Calculated results with some random noise added

- HfO2 (space group Pca21), Sr on Hf's site next to Y on Hf's site: approximate DFT-HSE06 (remark: the host may rearrange around Sr_Hf(+1)) pair binding energy for (Sr_{Hf}–Y_{Hf})[0] from Sr_{Hf}[1+] + Y_{Hf}[1-] (energy released on pairing) 0.5 eV
- 4H-SiC (space group P6₃mc, no. 186), interstitial La (Laᵢ) diffusion, +3 charge state: approximate DFT-r2SCAN migration barrier within the (0 0 1) plane 2.79 eV
- alpha-Al2O3 (space group R-3c), La on Al's site next to Zr on Al's site: approximate DFT-HSE06 (1-/0) thermodynamic transition level above the valence band edge 7.19 eV
- monoclinic ZrO₂ (space group P2₁/c, no. 14), N–Ta complex (N_{O}–Ta_{Zr}): approximate DFT-HSE06 pair binding energy for (N_{O}–Ta_{Zr})[3+] from N_{O}[2+] + Ta_{Zr}[1+] (energy released on pairing) -0.16 eV